Estimates for ideal, clean interfaces

According to ML-r2SCAN+rVV10, F-43m TbNiSb(110) on F-43m CdTe(110) has a work of separation of 1.35 J/m^2.
According to ML-r2SCAN+rVV10, the cubic LaTe (100)/trigonal Sc$_{2}$C (01-11) interface has a work of separation of 1.09 J/m^2.
At the ML-r2SCAN+rVV10 level, the cubic CdTe (100)/hexagonal MoTe$_{2}$ (0001) interface shows a work of separation of 0.25 J/m^2.
At the ML-r2SCAN+rVV10 level, the orthorhombic IrSi (011)/orthorhombic SiS$_{2}$ (110) interface (remark: this method failed a lab check: work of separation) shows a work of separation of 0.36 J/m^2.
At the ML-r2SCAN+rVV10 level, the cubic LaZn (111)/hexagonal Ti (0001) interface shows a work of separation of 2.74 J/m^2.
According to ML-r2SCAN+rVV10, P63/mmc Zr(0001) on Pnma GdScO3(110) (remark: this method failed a lab check: work of separation) has a work of separation of 2.43 J/m^2.
According to ML-r2SCAN+rVV10, the hexagonal Mo$_{2}$GaC (10-10)/β′-NbRu (101) interface has a work of separation of 3.64 J/m^2.
According to ML-r2SCAN+rVV10, the cubic BaMoO$_{3}$ (100)/orthorhombic SrSnO$_{3}$ (010) interface (remark: this method failed a lab check: work of separation) has a work of separation of 2.99 J/m^2.
At the ML-r2SCAN+rVV10 level, the cubic YZn (100)/orthorhombic K$_{2}$PtS$_{2}$ (011) interface (remark: this method failed a lab check: work of separation) shows a work of separation of 0.98 J/m^2.
According to ML-r2SCAN+rVV10, the zinc-blende AlSb (111)B/hexagonal CdS (0001)A interface has a work of separation of 1.57 J/m^2.
At the ML-r2SCAN+rVV10 level, the cubic LaMg$_{2}$ (110)/monoclinic Ta$_{2}$Se$_{3}$ (10-1) interface shows a work of separation of 1.47 J/m^2.
At the ML-r2SCAN+rVV10 level, the cubic HfN (100)/cubic ScNiBi (110) interface (remark: this method failed a lab check: work of separation) shows a work of separation of 1.73 J/m^2.
According to ML-r2SCAN+rVV10, the fcc Ni (100)/rhombohedral IrF$_{3}$ (10-11) interface (remark: this method failed a lab check: work of separation) has a work of separation of 2.32 J/m^2.
According to ML-r2SCAN+rVV10, the bcc Mo (110)/trigonal Ti$_{3}$O (0001) interface has a work of separation of 5.58 J/m^2.
At the ML-r2SCAN+rVV10 level, Fm-3m Ir(111) on Pm-3m VTc(111) shows a work of separation of 5.63 J/m^2.
According to ML-r2SCAN+rVV10, the hexagonal Tc (0001)/δ-NbN (100) interface has a work of separation of 3.33 J/m^2.
According to ML-r2SCAN+rVV10, the α-MoB (001)/α-Ti$_{3}$SiC$_{2}$ (10-12) interface has a work of separation of 4.31 J/m^2.
At the ML-r2SCAN+rVV10 level, the monoclinic Ga$_{2}$O$_{3}$ (100)/layered antiperovskite Na$_{4}$OI$_{2}$ (001) interface shows a work of separation of 0.3 J/m^2.
At the ML-r2SCAN+rVV10 level, the orthorhombic Rh$_{2}$O$_{3}$ (100)/PbFCl-type CaHBr (001) interface shows a work of separation of 0.85 J/m^2.
According to ML-r2SCAN+rVV10, Na (110)/monazite-structured LaPO$_{4}$ (010) (remark: this method failed a lab check: a work of adhesion's change between two substrates) has a work of separation of 0.49 J/m^2.
According to ML-r2SCAN+rVV10, the rock-salt MgO (100)/rhombohedral KHoS$_{2}$ (10-14) interface has a work of separation of 0.55 J/m^2.
According to ML-r2SCAN+rVV10, the rhombohedral KYS$_{2}$ (0001)/tetragonal BaTe$_{2}$ (112) interface has a work of separation of 0.31 J/m^2.
According to ML-r2SCAN+rVV10, I4/mmm In(110) on P212121 Ag2GeO3(001) (remark: this method failed a lab check: work of separation) has a work of separation of 1.86 J/m^2.
At the ML-r2SCAN+rVV10 level, the cubic TbHg (110)/cubic YH$_{2}$ (111) interface shows a work of separation of 1.6 J/m^2.
At the ML-r2SCAN+rVV10 level, the hexagonal Mg (0001)/tetragonal V$_{8}$N (100) interface shows a work of separation of 2.79 J/m^2.
At the ML-r2SCAN+rVV10 level, the orthorhombic Cu$_{3}$Sn (100)/cubic Si (110) interface (remark: this method failed a lab check: work of separation) shows a work of separation of 2.3 J/m^2.
At the ML-r2SCAN+rVV10 level, the hexagonal Tc (0001)/fcc Al (111) interface shows a work of separation of 4.79 J/m^2.
At the ML-r2SCAN+rVV10 level, the tetragonal Mo$_{5}$Ge$_{3}$ (101)/rhombohedral B$_{13}$C$_{2}$ (0001) interface shows a work of separation of 3.85 J/m^2.
According to ML-r2SCAN+rVV10, Fm-3m Pd(111) on P63/mmc Na3P(10-10) (remark: this method failed a lab check: work of separation) has a work of separation of 1.65 J/m^2.
At the ML-r2SCAN+rVV10 level, the cubic TaIr$_{3}$ (110)/trigonal TiTe$_{2}$ (0001) interface shows a work of separation of 1.96 J/m^2.
At the ML-r2SCAN+rVV10 level, the cubic YB$_{12}$ (100)/CsCl-type PrCd (100) interface shows a work of separation of 3.28 J/m^2.
According to ML-r2SCAN+rVV10, the monoclinic TaS$_{3}$ (10-1)/C49 ZrSi$_{2}$ (010) interface has a work of separation of 1.99 J/m^2.